- trigonal MgCe2CS2 (01-13) surface [P-3m1, No. 164]: ML-r²SCAN surface energy 0.76 J/m^2
- tetragonal SnHfO4 (100) surface [I41md, No. 109]: ML-r2SCAN+U surface energy 1.34 J/m^2
- SrBe4O5 [Cmm2], (201) surface: ML-r2SCAN+rVV10 surface energy 1.47 J/m^2
- TmNiGe [F222], (011) surface: ML-r²SCAN surface energy 1.46 J/m^2
- triclinic Pt17RuHf27 (1-10) surface [P1, No. 1]: ML-r²SCAN surface energy 2.00 J/m^2
- InCe2N4 [I4/mmm], (100) surface: ML-PBEsol surface energy 1.02 J/m^2
- trigonal Al2Se3 (0001) surface [P321, No. 150]: ML-r2SCAN+rVV10 surface energy 0.20 J/m^2
- orthorhombic BiRhLa3 (150) surface [Cmcm, No. 63]: ML-r2SCAN+rVV10 surface energy 0.85 J/m^2